# A fitted model's guesses for materials that may not exist

OsKNaCl₆ [C2]
functional: ML-r2SCAN+rVV10
ΔEf: -1.37 eV/atom

Sn₃Ni₄Zr₄Sb [P4̄3m]
functional: ML-r2SCAN+rVV10
ΔEf: -0.74 eV/atom